# Estimates from a network trained on simulations for known or invented materials (not simulated directly)

ML-DFT (r2SCAN) predicts that Co6Cu8TeAu3S16 (Cmcm) has a shear modulus of 29.3 GPa. ML-DFT-PBEsol predicts that Zr18Ru8B3 (C2/m) has a shear modulus of 55 GPa. ML-DFT (r2SCAN) gives Zr2Ir3Al (P63/mmc) a shear modulus of 91 GPa. ML-DFT (r2SCAN) gives Sm3GaC (Pm-3m) a shear modulus of 56 GPa. ML-DFT (r2SCAN) gives YAuPO (P4/nmm) a shear modulus of 32.1 GPa. ML-DFT (r2SCAN) predicts that Mg3Zn4Ga12Cu (Cm) has a shear modulus of 22.1 GPa. ML-DFT (r2SCAN) gives Sr6Cu7Rh (Immm) a shear modulus of 19.0 GPa. ML-DFT (r2SCAN) predicts that Sc2Al4Ti5 (R-3m) has a shear modulus of 63 GPa. ML-DFT (r2SCAN) predicts that Na2Cr4O13 (P21/c) has a shear modulus of 10.1 GPa. ML-r2SCAN+rVV10 gives Cu2HgSnTe4 (P-42c) a shear modulus of 20.3 GPa. ML-r2SCAN+rVV10 predicts that Ba2LaGaO5 (Cmc21) has a shear modulus of 35.3 GPa. ML-DFT (r2SCAN) gives titanium tin carbide (P63/mmc) a shear modulus of 98 GPa. ML-r2SCAN+rVV10 gives Cs2TlBi2 (C2/c) a shear modulus of 6.1 GPa. ML-DFT (r2SCAN) predicts that KGdSiO4 (Pnma) has a shear modulus of 45.5 GPa. ML-DFT (r2SCAN) gives Cu3Ge2Si3P6 (I-43m) a shear modulus of 56 GPa. ML-DFT (r2SCAN) predicts that TiW4Ir3 (P-6m2) has a shear modulus of 152 GPa.